Ti2Zn3(210) surface (P4/m, #83); ML-DFT-r2SCAN; surface energy per unit area 1.76 J/m^2
Zn2FeAsSe2 (Cmc21, #36); an ML model of an optimally tuned hybrid with spin-orbit coupling; estimated energy band gap 1.61 eV
Fe2AuC (P63/mmc, #194), V_{Au}×, Au-rich; ML-DFT-r2SCAN; defect formation energy 0.92 eV
a-SiO2/(Be,Tm)Ox/a-HfO2 (Be:Tm = 50:50 in the interlayer); ML-DFT-r2SCAN (remark: a learned potential made the glass; this method failed a lab check; the HfO2 is largely crystalline); Vt shift -0.133 V